Machine-learning estimates, not calculations

crystal  theory  remark  result
Ti(0001) in contact with Li2O(111)  ML-predicted r2SCAN+rVV10  this method failed a lab check: a work of adhesion's change between two substrates  separation work 1.1 J m⁻²
Ba2Nb5O9(001)/SrTl(111)  ML-predicted r2SCAN+rVV10  -  ideal work of separation (W_sep) 1.6 J m⁻²
YGe3(010)/Ta2B(001)  ML-predicted r2SCAN+rVV10  -  ideal work of separation (W_sep) 4.3 J m⁻²
HfIr3(111)/Fe4N(111)  ML-predicted r2SCAN+rVV10  -  ideal work of separation (W_sep) 5.7 J m⁻²
Mo2C(010)/AlPO4(10-10)  ML-predicted r2SCAN+rVV10  this method failed a lab check: work of separation  ideal work of separation (W_sep) 1.5 J m⁻²
P63/mcm Zr5Ge3(10-10) on Immm Sr2PdO3(001)  ML-predicted r2SCAN+rVV10  this method failed a lab check: work of separation  ideal work of separation (W_sep) 2.4 J m⁻²
I-4 Ni3P(101) on P42/mnm IrO2(100)  ML-predicted r2SCAN+rVV10  -  ideal work of separation (W_sep) 2.5 J m⁻²
NbAs(101)/BeS(111)A  ML-predicted r2SCAN+rVV10  this method failed a lab check: work of separation  ideal work of separation (W_sep) 1.8 J m⁻²